Estimates for ideal, clean interfaces

Calculations on Pm-3m ScRh3(110) on Pnma Sb2S3(101) with ML-predicted r2SCAN+rVV10 (remark: this method failed a lab check: work of separation) yield a W_sep of 2.53 J m⁻².
Calculations on Fm-3m CoSi2(111) on Fm-3m PbSe(111) with ML-predicted r2SCAN+rVV10 (remark: this method failed a lab check: work of separation) yield a W_sep of 0.79 J m⁻².
Calculations on a rhombohedral MgPdF6(0001)/hexagonal BeO(11-20) stack with ML-predicted r2SCAN+rVV10 yield a W_sep of 0.47 J m⁻².
With ML-predicted r2SCAN+rVV10, we obtain for a fcc Rh(111)/tetragonal AgYTe2(100) stack (remark: this method failed a lab check: work of separation) a W_sep of 2.07 J m⁻².
Calculations on a fcc Au(111)/hexagonal YCu5(10-10) stack with ML-predicted r2SCAN+rVV10 yield a W_sep of 3.13 J m⁻².
Calculations on P-3m1 ThCu2P2(0001) on F-43m BeTe(111)B with ML-predicted r2SCAN+rVV10 yield a W_sep of 1.07 J m⁻².
Calculations on a hexagonal LaZn5(0001)/monoclinic CuNbO3(021) stack with ML-predicted r2SCAN+rVV10 (remark: this method failed a lab check: work of separation) yield a W_sep of 1.63 J m⁻².
Calculations on a monoclinic Hf2Te(001)/c-BN(100) stack with ML-predicted r2SCAN+rVV10 (remark: this method failed a lab check: work of separation) yield a W_sep of 2.13 J m⁻².
With ML-predicted r2SCAN+rVV10, we obtain for a cubic TiRu(110)/C15 NdPt2(110) stack a W_sep of 3.88 J m⁻².
With ML-predicted r2SCAN+rVV10, we obtain for P4/nmm AcOBr(001) on I4/mmm Sr2TiO4(001) a W_sep of 0.16 J m⁻².
With ML-predicted r2SCAN+rVV10, we obtain for a fcc Pt(111)/rhombohedral FeBO3(10-14) stack (remark: this method failed a lab check: work of separation) a W_sep of 1.08 J m⁻².
Calculations on a trigonal Ti2O(10-10)/rhombohedral Th3N4(01-15) stack with ML-predicted r2SCAN+rVV10 (remark: this method failed a lab check: work of separation) yield a W_sep of 2.23 J m⁻².
Calculations on a tetragonal TaP(103)/bcc W(110) stack with ML-predicted r2SCAN+rVV10 yield a W_sep of 4.34 J m⁻².
With ML-predicted r2SCAN+rVV10, we obtain for a bcc W(110)/zinc-blende AlSb(100) stack (remark: this method failed a lab check: work of separation) a W_sep of 3.03 J m⁻².
With ML-predicted r2SCAN+rVV10, we obtain for a trigonal TiTe2(0001)/cubic InSb(110) stack (remark: this method failed a lab check: work of separation) a W_sep of 0.24 J m⁻².
With ML-predicted r2SCAN+rVV10, we obtain for a TaN(10-11) (P-6m2)/cubic Ba2MgWO6(111) stack (remark: this method failed a lab check: work of separation) a W_sep of 2.04 J m⁻².
Calculations on an orthorhombic PtSi(011)/hexagonal Cd(10-10) stack with ML-predicted r2SCAN+rVV10 yield a W_sep of 1.77 J m⁻².
With ML-predicted r2SCAN+rVV10, we obtain for a hexagonal Re(0001)/Td-WTe2(001) stack a W_sep of 1.42 J m⁻².
Calculations on a tetragonal CuAl2(110)/rhombohedral BaNiF6(11-20) stack with ML-predicted r2SCAN+rVV10 (remark: this method failed a lab check: work of separation) yield a W_sep of 3.87 J m⁻².
With ML-predicted r2SCAN+rVV10, we obtain for a hcp Lu(0001)/tetragonal WSi2(101) stack a W_sep of 3.87 J m⁻².
With ML-predicted r2SCAN+rVV10, we obtain for a film of Ca(111) on Ta-terminated TaB2(0001) (remark: this method has passed no lab check, and failed one on pairs that react) a W_sep of 2.14 J m⁻².
With ML-predicted r2SCAN+rVV10, we obtain for a cubic V3Sn(110)/bcc W(110) stack a W_sep of 6.19 J m⁻².
Calculations on a wurtz-stannite Cu2HgSiS4(010)/orthorhombic ZnSiN2(100) stack with ML-predicted r2SCAN+rVV10 yield a W_sep of 0.96 J m⁻².
With ML-predicted r2SCAN+rVV10, we obtain for a TaN(11-20) (P-62m)/tetragonal MoSi2(001) stack a W_sep of 2.15 J m⁻².
With ML-predicted r2SCAN+rVV10, we obtain for a L10 MnPt(001)/orthorhombic RuB2(110) stack a W_sep of 3.81 J m⁻².
With ML-predicted r2SCAN+rVV10, we obtain for a film of Ce(001) on baddeleyite-structured ZrO2(−111) (remark: this method failed a lab check: a work of adhesion's change between two substrates) a W_sep of 1.72 J m⁻².
Calculations on a film of Pt3Sn(111) on Ta2C(01−11) with ML-predicted r2SCAN+rVV10 (remark: this method has passed no lab check, and failed one on pairs that react) yield a W_sep of 3.73 J m⁻².
With ML-predicted r2SCAN+rVV10, we obtain for an orthorhombic TiGe2(010)/rhombohedral ZnPdF6(0001) stack (remark: this method failed a lab check: work of separation) a W_sep of 3.49 J m⁻².
With ML-predicted r2SCAN+rVV10, we obtain for a cubic BaNbO3(100)/tetragonal PbTiO3(100) stack (remark: this method failed a lab check: work of separation) a W_sep of 2.88 J m⁻².
With ML-predicted r2SCAN+rVV10, we obtain for a monoclinic LuNbO4(110)/orthorhombic ZnSiN2(120) stack a W_sep of 1.77 J m⁻².
Calculations on a B2 PrMg(110)/rhombohedral CaCN2(11-20) stack with ML-predicted r2SCAN+rVV10 (remark: this method failed a lab check: work of separation) yield a W_sep of 0.91 J m⁻².
With ML-predicted r2SCAN+rVV10, we obtain for P63/mmc C(0001) on Pm-3m Ti3AlN(100) a W_sep of 0.78 J m⁻².